Task: estimate the ML-r²SCAN result for PbGa in contact with SiO2 (remark: a learned potential made the glass).
Answer: work per unit area to separate the interface without relaxation 0.04 J m-2

Task: estimate the ML-r²SCAN result for crystalline PdRe on amorphous HfSiO4 (remark: a learned potential made the glass).
Answer: work per unit area to separate the interface without relaxation 1.13 J m-2

Q: What does ML-r²SCAN give for MoZn in contact with HfO2 (remark: a learned potential made the glass)?
A: The work per unit area to separate the interface without relaxation is 1.24 J m-2.

Task: estimate the ML-r²SCAN result for crystalline Nb3HfN4 in contact with HfO2 (remark: a learned potential made the glass).
Answer: work per unit area to separate the interface without relaxation 2.02 J m-2